Rh2ZnSi in P6_3/mmc, #194 / ML-r2SCAN meta-GGA / ε_2^inter(0.5 eV) 35.3
Ag3NbO4 in C2/m, #12 / ML-r2SCAN meta-GGA / Pugh's ratio B/G 4.78
La5Si3 in C2/m, #12 / ML-r2SCAN meta-GGA / best-axis ρλ 33.4 ×10⁻¹⁶ Ω m²
Ta2NbTe6 in C2/m / ML-r2SCAN+rVV10 / avg. Im ε_inter for λ from 800 to 2500 nm 19.4
CdHgZn2S4 in I-42m, #121 / ML-r2SCAN meta-GGA / thin-film piezo coefficient e31f (max.) 0.36 C/m2
Pb2Gd22O35 in P2/m, #10, T = 300 K / ML-r2SCAN meta-GGA / lattice thermal conductivity along the c axis 1.86 W/(m·K)
LiRbHfF6 in P312, #149 / ML-r2SCAN meta-GGA / energy separation between the two lowest conduction bands 1.31 eV
trigonal La2O3(0001) on top of rhombohedral Bi2Se3(0001) / ML-r2SCAN+rVV10 with HSE06 band edges / conduction-band edge of the film above that of the substrate 4.41 eV